# Output of a DFT surrogate for real and hypothetical materials (not first-principles results)

| Compound | Symmetry | System | Functional | Remark | Result |
|---|---|---|---|---|---|
| Fm-3m MgS(100) on F-43m InP(110) | - | - | ML-r²SCAN+rVV10 with HSE06 band edges | - | valence band lineup (film measured from the substrate) -0.98 eV |
| Al₃Sc(111) in contact with tetragonal zirconia-type ZrO₂(001) | - | - | ML-r²SCAN+rVV10 | this method failed a lab check | work of interfacial separation per unit area 1.39 J m-2 |
| MgGaAlSnAs4 | I-4 | - | ML-r²SCAN+rVV10 | - | E_form -0.44 eV per atom |
| silver tantalate | Pnma | Ag–Ta antisite pair, charge: 0 | ML-r2SCAN | - | site-exchange energy for two neighboring atoms 3.68 eV |
| C₁₂H₁₄Br₂CuN₂ | P2₁/c | - | ML-HSE06 | - | ion-clamped dielectric constant 2.97 |
| Lu₃O₆Sc | Ibam | (110) surface plane | ML-r2SCAN | - | ionization potential 5.51 eV |
| NbO₇TaTi | P3̄m1 | Oᵢ | ML-r²SCAN with HSE06 band edges | further charges may be stable | (0/-) acceptor level above the valence band 2.19 eV |
| Bi₂CsK₃O₅ | Cm | - | ML-r2SCAN | - | E_form -1.48 eV per atom |
| In₂S₂Te₃ | R3̄m | (101̄7) surface plane | ML-r²SCAN+rVV10 | - | surface energy σ 0.25 J m-2 |
| non-crystalline Ag₂₉Fe₂₉Mo₄₂ | - | - | ML-r2SCAN | a learned potential made the glass; the modulus is about 15% above a fully relaxed glass's | Young's modulus of elasticity 100 GPa |
| cryolite (sodium hexafluoroaluminate) | - | - | ML-r²SCAN+U | without LO-TO splitting | highest optical phonon frequency at Γ 626 1/cm |
| amorphous As45Si11Se44 | - | - | an ML model of a learned potential | - | volumetric mass density 3.91 g/cc |
| amorphous Ta45Ti33Al22 oxide | - | - | ML-r²SCAN+rVV10 | a learned potential made the glass | volumetric mass density 5.82 g/cc |
| silver | - | La at infinite dilution | ML-r2SCAN | - | E_sol relative to the pure solute element 0.04 eV |
| CuTaTc₄V₁₆ | Im3̄m | (321) surface plane | ML-r2SCAN | - | vacuum work function 4.06 eV |
| monolayer BiOBr on Ir(110) | - | - | ML-r²SCAN+rVV10 | - | unrelaxed work of separation W_sep 0.76 J m-2 |
| Si₀.₅₇B₀.₄₃O₁.₇₈₅ glass | - | - | ML-r²SCAN+rVV10 | a learned potential made the glass | energy of formation ΔE_f -2.80 eV per atom |
| RbGaCl4 | Cmcm | - | ML-r2SCAN | without LO-TO splitting | highest optical phonon frequency at Γ 395 1/cm |
| CGa₂V₄ | P6̄2m | C–Ga antisite pair, charge: 0 | ML-r2SCAN | - | site-exchange energy for two neighboring atoms 3.48 eV |
| InSSb | C2/m | - | ML-r²SCAN+rVV10 | - | E_form -0.42 eV per atom |
| C₁₃H₁₈BF₄NO₂ | P2₁ | - | ML-HSE06 | - | estimated bandgap energy 5.02 eV |
| AlInS | R3̄m | - | ML-TASK | - | estimated bandgap energy 0.00 eV |
| CaGa₂P₂ | P4̄m2 | - | ML-r2SCAN | - | mean κ_lat at room temperature with no phonon–isotope scattering (r2SCAN phonon BTE) 6.9 W m-1 K-1 |
| L12 NbRh₃(111) deposited on tetragonal PdSe(100) | - | - | ML-r²SCAN+rVV10 | this method failed a lab check | interface separation energy 2.77 J m-2 |